BL Cu3Te2O6Br2; ML-r2SCAN+rVV10 (remark: this method failed a lab check); work of separation: 0.272 J/m²
BL TlSe; ML-r2SCAN+rVV10 (remark: this method failed a lab check); work of separation: 0.350 J/m²